CoSn$_{2}$–GaP (110) interface
functional: ML-r²SCAN with HSE06 band edges
remark: this method failed a lab check
electron barrier: 1.30 eV

Zr$_{3}$Si$_{2}$–AlAs (001) interface
functional: ML-r²SCAN with HSE06 band edges
remark: this method failed a lab check
electron barrier: 0.74 eV